Na in Ta at 800 K / ML-r2SCAN meta-GGA / free energy of segregation to grain boundaries -1.00 eV